{"formula": "F-43m CdSe(110) on P-4m2 AlInP2(100) [zincblende (110)], fit 3", "xc": "ML-r2SCAN+rVV10 with HSE06 band edges", "barrier height for holes going from the film to the substrate [eV]": -0.36}
{"formula": "InSe(0001) (P-6m2) deposited on Ca2Ge(100)", "xc": "ML-r2SCAN+rVV10 with HSE06 band edges", "barrier height for holes going from the film to the substrate [eV]": -1.26}
{"formula": "PbSe(100) deposited on WSe2(0001)", "xc": "ML-r2SCAN+rVV10 with HSE06 band edges", "barrier height for holes going from the film to the substrate [eV]": 0.58}
{"formula": "R-3m Bi2Se3(0001) on P42/ncm AuI(001)", "xc": "ML-r2SCAN+rVV10 with HSE06 band edges", "barrier height for holes going from the film to the substrate [eV]": -0.49}
{"formula": "MgF2(110) deposited on TiCoSb(110), coincidence cell 2", "xc": "ML-r2SCAN+rVV10 with HSE06 band edges", "barrier height for holes going from the film to the substrate [eV]": -6.49}
{"formula": "Mg2NF(001) deposited on Cu2ZnGeSe4(101)", "xc": "ML-r2SCAN+rVV10 with HSE06 band edges", "barrier height for holes going from the film to the substrate [eV]": -0.89}
{"formula": "BAs(110) deposited on Ca2V2O7(001)", "xc": "ML-r2SCAN+rVV10 with HSE06 band edges", "barrier height for holes going from the film to the substrate [eV]": 3.60}
{"formula": "Ga3PO7(11-20) deposited on InP(110)", "xc": "ML-r2SCAN+rVV10 with HSE06 band edges", "barrier height for holes going from the film to the substrate [eV]": -2.71}
{"formula": "hexagonal BN(0001) deposited on InAs(100)", "xc": "ML-r2SCAN+rVV10 with HSE06 band edges", "barrier height for holes going from the film to the substrate [eV]": -2.34}
{"formula": "BAsO4(100) deposited on Si(100), coincidence cell 2", "xc": "ML-r2SCAN+rVV10 with HSE06 band edges", "barrier height for holes going from the film to the substrate [eV]": -4.92}
{"formula": "InN(10-10) deposited on Pb2ZrTiO6(110) [perovskite (100)]", "xc": "ML-r2SCAN+rVV10 with HSE06 band edges", "barrier height for holes going from the film to the substrate [eV]": 0.59}
{"formula": "cubic CdS(100) deposited on KNdTe2(10-14)", "xc": "ML-r2SCAN+rVV10 with HSE06 band edges", "remark": "4f levels left out", "barrier height for holes going from the film to the substrate [eV]": -0.98}
{"formula": "P3221 SiO2(10-10) on Cmce FeSi2(010)", "xc": "ML-r2SCAN+rVV10 with HSE06 band edges", "barrier height for holes going from the film to the substrate [eV]": -3.90}
{"formula": "CuAlTe2(001) deposited on AlInAs2(100) [zincblende (110)], coincidence cell 2", "xc": "ML-r2SCAN+rVV10 with HSE06 band edges", "barrier height for holes going from the film to the substrate [eV]": 0.10}
{"formula": "R-3m TlErS2(0001) on Pnma YScO3(100)", "xc": "ML-r2SCAN+rVV10 with HSE06 band edges", "remark": "4f levels left out", "barrier height for holes going from the film to the substrate [eV]": 2.81}
{"formula": "orthorhombic SrZrO3(010) deposited on ZnO(11-20)", "xc": "ML-r2SCAN+rVV10 with HSE06 band edges", "barrier height for holes going from the film to the substrate [eV]": -0.62}